ML-HSE06 + spin-orbit coupling gives In0.4375Ga0.5625As/Zn0.375Cd0.625S on InP(001) (remark: this method failed a lab check) a CBM of Zn₀.₃₇₅Cd₀.₆₂₅S relative to In₀.₄₃₇₅Ga₀.₅₆₂₅As of 0.3 eV.
ML-r2SCAN with HSE06's shift predicts that a-Si–Sn–O–N (34.7 at.% Si, 6.1 at.% Sn, 14.2 at.% O and 45 at.% N) (remark: a learned potential made the glass; this method failed a lab check) has an estimated Tauc-plot optical bandgap of 3.8 eV.